Values estimated by a neural network for materials that may not exist:

Sc2Mg3Sn3 (space group P63/mcm)
functional: ML-r2SCAN
width of the hyperbolic region: 0.000 eV

SrRhCu2Al (space group Imm2)
functional: ML-r2SCAN
width of the hyperbolic region: 0.000 eV

Ga2Ca2Ge3 (space group Cmcm, No. 63)
functional: ML-r2SCAN
width of the hyperbolic region: 0.000 eV

Ir6Y5Hf (space group Cmmm, No. 65)
functional: ML-r2SCAN
width of the hyperbolic region: 0.000 eV

Au4Rh2Sr3 (space group C2/m, No. 12)
functional: ML-r2SCAN
width of the hyperbolic region: 0.000 eV

PdCu5Si2 (space group Immm)
functional: ML-r2SCAN
width of the hyperbolic region: 0.000 eV

U2Ni (space group I4/mcm)
functional: ML-r2SCAN
width of the hyperbolic region: 0.000 eV

Ga2In3PdY3 (space group P-62m, No. 189)
functional: ML-r2SCAN
width of the hyperbolic region: 0.000 eV

Ni2SrP4 (space group I4/mmm, No. 139)
functional: ML-r2SCAN
width of the hyperbolic region: 0.000 eV

Zn6MgAl (space group P4/mmm, No. 123)
functional: ML-r2SCAN
width of the hyperbolic region: 0.000 eV

SrB2C2 (space group P4/mbm, No. 127)
functional: ML-r2SCAN
width of the hyperbolic region: 0.001 eV

AlGa2Zn6 (space group P-1, No. 2)
functional: ML-r2SCAN
width of the hyperbolic region: 0.000 eV